NbPt4Ga3 in Pmmm by ML-DFT-r2SCAN -> free-carrier plasma frequency 4.83 eV
diopside-type CaMgGe$_2$O$_6$, Sb-on-Ge substitution ($\mathrm{Sb_{Ge}}$), growth conditions most conducive to defect formation by ML-r2SCAN with HSE06 band edges (remark: further charges may be stable) -> midgap formation energy 1.09 eV